Estimated by a model fitted to DFT

Calculations on Os(101̄1) on a SrMg(111) substrate with surrogate r²SCAN+rVV10 yield a work of separation of 3.11 J/m². Calculations on Im-3m W(110) on P-3m1 ZrTe2(0001) with surrogate r²SCAN+rVV10 yield a work of separation of 1.42 J/m².